ML estimates for materials that may not exist.

## cubic GaAs (110) on top of cubic Mo3Ga (100)
ML-r2SCAN+rVV10 results
remark: this method failed a lab check
work of separation: 2.49 J/m²

## Cu12Ga2LaPdSn (Pmmm)
ML-DFT-r2SCAN results
plasma frequency: 4.53 eV